ML estimates for real and hypothetical materials (not simulated directly)

compound & symmetry & system & functional & remark & result \\
\hline
Sn & I4$_{1}$/amd & single platinum impurity atom & ML-r2SCAN meta-GGA & - & heat of solution from its element -0.53 eV \\
Sr$_{2}$PdO$_{3}$(001) on top of BaTe(100) & - & - & ML-r2SCAN+rVV10 & this method failed a lab check & work of separation 0.52 J/m² \\
Bi$_{5}$CuS$_{8}$ & F-43m & Bi on the Cu site (Bi$_\text{Cu}$), at the chemical potential limit most favorable to the defect & ML-r2SCAN+rVV10 with HSE06 band edges & further charges may be stable & formation energy with Fermi level in mid gap 0.04 eV \\
Hf5Fe4Cu3P6 & P-3m1 & - & ML-r2SCAN meta-GGA & - & bulk modulus 162 GPa \\
YAl16ZnIn3Ga3 & Imma & - & ML-r2SCAN meta-GGA & - & shear modulus 24.4 GPa \\
Co$_{3}$As$_{5}$Pd$_{2}$Rh$_{3}$O$_{2}$ & Pnma & - & ML-r2SCAN meta-GGA & - & shear modulus 51 GPa \\
LaInMo$_{2}$O$_{8}$(10-10) & P-3m1 & - & ML-r2SCAN+U & - & ionization energy 7.01 eV \\
SrZn2Ni4O7 & P3121 & - & ML-r2SCAN0 & without LO-TO splitting & top optical phonon 668 cm-1 \\